# Output of a DFT surrogate for materials that may not exist (not calculations)

Calculations on Si₂H₅C₃F₅ [Cmmm] with ML-r2SCAN+rVV10 (remark: without LO-TO splitting) yield a top optical phonon of 3088 cm⁻¹.
With ML-DFT (r2SCAN), we obtain for NaCaF₃ [Pnma] (remark: without LO-TO splitting) a top optical phonon of 454 cm⁻¹.
With ML-DFT (r2SCAN), we obtain for VRh₃ [Pm3̄m] (remark: without LO-TO splitting) a top optical phonon of 230 cm⁻¹.
With ML-DFT (r2SCAN), we obtain for DyNiAl₄ [C2/m] (remark: without LO-TO splitting) a top optical phonon of 395 cm⁻¹.
With ML-DFT (r2SCAN), we obtain for V₆Sc₆N [Fd3̄m] (remark: without LO-TO splitting) a top optical phonon of 423 cm⁻¹.
With ML-DFT (r2SCAN), we obtain for thorium oxysulfide [P4/nmm] (remark: without LO-TO splitting) a top optical phonon of 482 cm⁻¹.
Calculations on GaCrF₆ [R3̄] with ML-r2SCAN+U (remark: without LO-TO splitting) yield a top optical phonon of 640 cm⁻¹.
With ML-hybrid DFT (HSE06), we obtain for Hf₂ZrO₆ [P2₁/c] (remark: without LO-TO splitting) a top optical phonon of 797 cm⁻¹.
Calculations on sodium tetraamidogallate [P1̄] with ML-r2SCAN+rVV10 (remark: without LO-TO splitting) yield a top optical phonon of 3659 cm⁻¹.
Calculations on Na₆Pb₃P₄O₁₆ [R3m] with ML-DFT (r2SCAN) (remark: without LO-TO splitting) yield a top optical phonon of 1115 cm⁻¹.
Calculations on KTlZrS₃ [P2₁/m] with ML-r2SCAN+rVV10 (remark: without LO-TO splitting) yield a top optical phonon of 326 cm⁻¹.
With ML-DFT (r2SCAN), we obtain for TiSn₄ [P3₁21] (remark: without LO-TO splitting) a top optical phonon of 219 cm⁻¹.
With ML-DFT (r2SCAN), we obtain for KNaCr5Rh5Se8S8 [C2/m] (remark: without LO-TO splitting) a top optical phonon of 351 cm⁻¹.
With ML-DFT (r2SCAN), we obtain for ThIn₅Au₉ [Pm3̄m] (remark: without LO-TO splitting) a top optical phonon of 153 cm⁻¹.
With ML-r2SCAN+U, we obtain for Gd₃In₅O₁₂ [R3̄] (remark: without LO-TO splitting) a top optical phonon of 626 cm⁻¹.
Calculations on Si₃O₅F [P1̄] with ML-r2SCAN+U (remark: without LO-TO splitting) yield a top optical phonon of 1219 cm⁻¹.
With ML-r2SCAN+U, we obtain for La₂Fe₂TeAsO₈ [P3̄] (remark: without LO-TO splitting) a top optical phonon of 711 cm⁻¹.
With ML-DFT (r2SCAN), we obtain for Ca₂YBrO₃ [P4₂/nbc] (remark: without LO-TO splitting) a top optical phonon of 575 cm⁻¹.
Calculations on Na₂Ca₂UO₂S₄ [P1̄] with ML-DFT (r2SCAN) (remark: without LO-TO splitting) yield a top optical phonon of 685 cm⁻¹.
With ML-r2SCANh, we obtain for LiGaW₂O₈ [P1̄] (remark: without LO-TO splitting) a top optical phonon of 977 cm⁻¹.
With ML-B3LYP, we obtain for MgBe₄CN₂ [P6₃/mmc] (remark: without LO-TO splitting) a top optical phonon of 1001 cm⁻¹.
Calculations on KCa23Zr3TaO32 [Fmm2] with ML-r2SCAN0 (remark: without LO-TO splitting) yield a top optical phonon of 671 cm⁻¹.
Calculations on Sr₁₀Ce₃Pa₂Cu₁₀Se₁₀S₁₅ [C2/m] with ML-DFT (r2SCAN) (remark: without LO-TO splitting) yield a top optical phonon of 313 cm⁻¹.
Calculations on Mg₄HfN₄ [C2/c] with ML-DFT (r2SCAN) (remark: without LO-TO splitting) yield a top optical phonon of 750 cm⁻¹.
Calculations on Sm₂MoMnO₆ [P2₁/c] with ML-r2SCAN+U (remark: without LO-TO splitting) yield a top optical phonon of 659 cm⁻¹.
With ML-DFT (r2SCAN), we obtain for Zr₄V₃P₃Se₆O₁₇ [P2₁] (remark: without LO-TO splitting) a top optical phonon of 1100 cm⁻¹.
Calculations on LiZrNiAl [F4̄3m] with ML-DFT (r2SCAN) (remark: without LO-TO splitting) yield a top optical phonon of 433 cm⁻¹.
Calculations on AgIn3As2Te2 [P-4m2] with ML-r2SCAN+rVV10 (remark: without LO-TO splitting) yield a top optical phonon of 212 cm⁻¹.
With ML-r2SCAN+U, we obtain for In₂CrF₆ [P1̄] (remark: without LO-TO splitting) a top optical phonon of 511 cm⁻¹.
With ML-r2SCAN+U, we obtain for InSnVF₆ [P1] (remark: without LO-TO splitting) a top optical phonon of 527 cm⁻¹.
Calculations on Te₈OB₇ [I4̄3m] with ML-DFT (r2SCAN) (remark: without LO-TO splitting) yield a top optical phonon of 1035 cm⁻¹.
With ML-r2SCAN+rVV10, we obtain for InSnPS₂O₃ [P3] (remark: without LO-TO splitting) a top optical phonon of 1002 cm⁻¹.